Rough figures, taken from calculations and perturbed at random

{"compound": "4H-SiC", "system": "B_Si-B_Si complex", "method": "approximate HSE06", "binding energy (positive if they attract) (B_Si(0) + B_Si(0) → B_Si–B_Si(0)) [eV]": 1}
{"compound": "InGaZnO4", "space_group": "P2/m", "system": "complex of Sn occupying one In site and F occupying one O site at nearest-neighbour separation, an ordered alloy", "method": "approximate HSE06", "fixed-charge binding energy for F_O(+1) + Sn_In(+1) → F_O–Sn_In(+2) [eV]": -0.67}
{"compound": "wurtzite BeO", "space_group": "P63mc", "system": "vacant Be site beside a Be vacancy", "method": "approximate HSE06", "remark": "v_Be–v_Be can rearrange into a lower defect", "binding energy (positive if they attract) (v_Be(-1) + v_Be(-1) → v_Be–v_Be(-2)) [eV]": 0.47}
{"compound": "β-Si3N4", "system": "complex of substitutional P on the Si site and P on the Si sublattice at nearest-neighbour separation", "method": "approximate HSE06", "binding energy in the neutral charge state [eV]": 3.19}
{"compound": "alpha-quartz SiO2", "system": "B on Si's site next to Ga on Si's site", "method": "approximate HSE06", "remark": "the host may rearrange around B_Si–Ga_Si(0)", "binding energy (positive if they attract) (B_Si(0) + Ga_Si(0) → B_Si–Ga_Si(0)) [eV]": 1.16}
{"compound": "bulk 2H-WS2", "system": "extra H atom between lattice sites in the first coordination shell of the Nb_W substitutional defect", "method": "approximate HSE06", "binding energy (positive if they attract) (between neutral defects) [eV]": 1.59}
{"compound": "monoclinic ZrO2", "space_group": "P21/c", "system": "N_O-Y_Zr complex", "method": "approximate HSE06", "binding energy for all-neutral constituents [eV]": 1.6}
{"compound": "α-Al2O3", "system": "complex of an Y_Al substitution and zirconium in place of one aluminum atom", "method": "approximate HSE06", "remark": "some electrons of Y_Al–Zr_Al(-2) may be the host's own", "binding energy (positive if they attract) (Y_Al(0) + Zr_Al(-1) + e⁻ → Y_Al–Zr_Al(-2)) [eV]": 0.83}
{"compound": "sinoite (Si2N2O)", "system": "O on N's site next to O on N's site", "method": "approximate HSE06", "pair binding energy (O_N(+1) + O_N(+1) → O_N–O_N(+2)) [eV]": -0.7}
{"compound": "wurtzite GaN", "system": "C substituting for N next to one Cd atom in place of a host Ga atom", "method": "approximate HSE06", "equilibrium binding energy at mid-gap [eV]": -0.07}
{"compound": "monoclinic HfO2", "system": "Nb on Hf's site next to Sc on Hf's site", "method": "approximate HSE06", "binding energy when E_F lies at the conduction band's bottom [eV]": -0.23}
{"compound": "Hf0.5Zr0.5O2 in hafnia's polar orthorhombic form, with Hf and Zr in alternate (001) planes", "system": "La_Zr-H_i complex", "method": "approximate HSE06", "complex binding energy for total charge +1 [eV]": 0.02}
{"compound": "zinc-blende GaAs", "space_group": "F-43m", "system": "first-neighbour pair formed by Mg substituting for Ga and the Ga monovacancy", "method": "approximate HSE06", "remark": "Mg_Ga–v_Ga(0) can rearrange into a lower defect; the host may rearrange around Mg_Ga–v_Ga(0); Mg_Ga–v_Ga can rearrange into a lower defect; v_Ga can rearrange into a lower defect", "reaction energy gain for Mg_Ga(-1) + v_Ga(0) + h⁺ → Mg_Ga–v_Ga(0) [eV]": 0.98}
{"compound": "bulk 2H-WSe2", "system": "nearest-neighbour configuration of the Nb_W substitutional defect and a vacancy left by a missing W atom", "method": "approximate HSE06", "binding energy when E_F lies at mid-gap [eV]": 0.42}
{"compound": "diamond-cubic Ge", "space_group": "Fd-3m", "system": "complex of an In_Ge substitution and a F atom at an interstitial site", "method": "approximate HSE06", "energy gain upon In_Ge(-1) + F_i(+1) → In_Ge–F_i(0) [eV]": 0.49}
{"compound": "wurtzite ZnO", "space_group": "P63mc", "system": "missing zinc atom beside a magnesium atom occupying a zinc site", "method": "approximate HSE06", "association energy for Mg_Zn(0) + v_Zn(0) → Mg_Zn–v_Zn(0) [eV]": -0.25}